# Surrogate-model predictions for known or invented materials (not calculations)

1. Ca$_{3}$Pt$_{8}$Ag [R3m, No. 160]: ML-DFT (r2SCAN) hydrostatic bulk modulus 155 GPa
2. Mg$_{2}$Zr$_{2}$CoSi$_{5}$ [P$\bar{3}$m1, No. 164]: ML-DFT (r2SCAN) lead of parallel spins over the best other order -1 meV per magnetic atom
3. La$_{2}$AgLuS$_{5}$ [Cmc2$_{1}$, No. 36]: ML-DFT (r2SCAN) largest harvesting figure 1.78 GPa
4. K$_{2}$Mg$_{2}$Te$_{2}$S [C2/m, No. 12]: ML-r2SCAN + spin-orbit coupling valence spin splitting 0.00 meV
5. Hf$_{5}$S$_{2}$ [C2/c, No. 15]: ML-DFT (r2SCAN) interband ε2 (1.5 eV) 25.0
6. Sr$_{2}$LaGa$_{5}$Ag$_{6}$Pb [P6/mmm, No. 191]: ML-DFT (r2SCAN) resistivity times mean free path 17.0 ×10⁻¹⁶ Ω m²
7. CsYSiS4 [Pnma]: ML-DFT (r2SCAN) strongest infrared line 488 cm-1
8. Sc$_{4}$As$_{3}$Bi [Cmmm, No. 65]: ML-DFT (r2SCAN) states at Fermi level with spin-orbit coupling 0.155 per eV per atom